Output of a DFT surrogate for known or invented materials (not calculations).

We ran ML-r²SCAN on La2Au4PdGe3 (space group P-4m2, #115) and found that its intensity reflection coefficient at 633 nm is 52 %.

We ran ML-r²SCAN+rVV10 shifted to the HSE06 gap on Ca11TaGe2H11SO14 (space group C2/c, #15) and found that its constringence is 30.